Learned estimates of DFT results for known or invented materials (not simulated directly).

* amorphous SiO2–Al2O3–Lu2O3 (68.4 mol% SiO2, 23 mol% Al2O3, 8.6 mol% Lu2O3): ML-r2SCAN meta-GGA (remark: a learned potential made the glass) ΔEf -3.02 eV atom⁻¹
* amorphous SiO2–La2O3 (87 mol% SiO2, 13 mol% La2O3): ML-r2SCAN meta-GGA (remark: a learned potential made the glass) ΔEf -3.10 eV atom⁻¹
* amorphous Ge0.98Y0.02O1.65N0.23: ML-r2SCAN meta-GGA (remark: a learned potential made the glass) ΔEf -1.92 eV atom⁻¹
* amorphous Sb25S75: ML-r²SCAN+D3 (remark: a learned potential made the glass) ΔEf -0.06 eV atom⁻¹